Estimates for ideal, clean interfaces

[ML-predicted r²SCAN+rVV10] FeNi₃ (111) (Pm3̄m) on Li (110) (Im3̄m): work of separation per unit area = 2.27 J m-2
[ML-predicted r²SCAN+rVV10] CdCl₂ (0001) (R3̄m) on CaI₂ (0001) (P3̄m1): work of separation per unit area = 0.16 J m-2
[ML-predicted r²SCAN+rVV10] CoGa (110) (Pm3̄m) on WS₂ (0001) (P6₃/mmc) (remark: this method failed a lab check: work of separation): work of separation per unit area = 0.56 J m-2
[ML-predicted r²SCAN+rVV10] Ti₃Al (0001) (P6₃/mmc) on Hf₂N₂S (0001) (P3̄m1) (remark: this method failed a lab check: work of separation): work of separation per unit area = 3.03 J m-2
[ML-predicted r²SCAN+rVV10] R-3m TlBiS2(0001) on Fm-3m ZrO2(111): work of separation per unit area = 0.27 J m-2
[ML-predicted r²SCAN+rVV10] V₃B₄ (001) (Immm) on SrNiF₆ (112̄0) (R3̄m) (remark: this method failed a lab check: work of separation): work of separation per unit area = 4.72 J m-2
[ML-predicted r²SCAN+rVV10] FeRh (110) (Pm3̄m) on RbHoSe₂ (0001) (R3̄m) (remark: this method failed a lab check: work of separation): work of separation per unit area = 0.35 J m-2
[ML-predicted r²SCAN+rVV10] P-3m1 Nd2O2S(0001) on Pbam Pb3O4(110): work of separation per unit area = 0.66 J m-2
[ML-predicted r²SCAN+rVV10] Hf₂Si (101) (I4/mcm) on InGaO₃ (0001) (P6₃/mmc) (remark: this method failed a lab check: work of separation): work of separation per unit area = 2.85 J m-2
[ML-predicted r²SCAN+rVV10] YSi₂ (112̄0) (P6/mmm) on Ag (100) (Fm3̄m): work of separation per unit area = 1.65 J m-2
[ML-predicted r²SCAN+rVV10] Pa-3 PdAs2(100) on Cmc21 Sr2Nb2O7(010) (remark: this method failed a lab check: work of separation): work of separation per unit area = 0.41 J m-2
[ML-predicted r²SCAN+rVV10] P21/c As2Se3(010) on I-42d CdSnAs2(110): work of separation per unit area = 0.37 J m-2
[ML-predicted r²SCAN+rVV10] Er (101̄0) (P6₃/mmc) on Cd (101̄1) (P6₃/mmc): work of separation per unit area = 2.31 J m-2
[ML-predicted r²SCAN+rVV10] Pt (110) (Fm3̄m) on Si (100) (Fd3̄m) (remark: this method failed a lab check: work of separation): work of separation per unit area = 4.69 J m-2
[ML-predicted r²SCAN+rVV10] PtCoO₂ (0001) (R3̄m) on BaO₂ (110) (I4/mmm) (remark: this method failed a lab check: work of separation): work of separation per unit area = 1.88 J m-2
[ML-predicted r²SCAN+rVV10] NbRh₃ (100) (Pm3̄m) on AlInP₂ (100) (P4̄m2) [zincblende (110)] (remark: this method failed a lab check: work of separation): work of separation per unit area = 3.62 J m-2
[ML-predicted r²SCAN+rVV10] P63/mmc Mo2GaC(0001) on F-43m GaAs(111)B (remark: this method failed a lab check: work of separation): work of separation per unit area = 3.52 J m-2
[ML-predicted r²SCAN+rVV10] I4/mcm Hf2Ge(101) on Pnma MoO3(100) (remark: this method failed a lab check: work of separation): work of separation per unit area = 3.26 J m-2
[ML-predicted r²SCAN+rVV10] MgB₂ (0001) (P6/mmm) on CuI (111)B (F4̄3m) (remark: this method failed a lab check: work of separation): work of separation per unit area = 0.84 J m-2
[ML-predicted r²SCAN+rVV10] LiAlSi (110) (F4̄3m) on CaCl₂ (010) (Pnnm): work of separation per unit area = 0.92 J m-2
[ML-predicted r²SCAN+rVV10] Im-3m Cs(100) on Fm-3m Ag(100): work of separation per unit area = 0.81 J m-2
[ML-predicted r²SCAN+rVV10] Ta (110)/ZnF₂ (110) stack (remark: this method failed a lab check: a work of adhesion's change between two substrates): interface separation energy = 1.44 J m-2
[ML-predicted r²SCAN+rVV10] Sb (0001)/B-terminated MgB₂ (101̄4) stack (remark: this method has passed no lab check, and failed one on pairs that react): interface separation energy = 0.57 J m-2
[ML-predicted r²SCAN+rVV10] P4/mmm PdHg(101) on Immm Li2PdO2(011) (remark: this method failed a lab check: work of separation): work of separation per unit area = 0.85 J m-2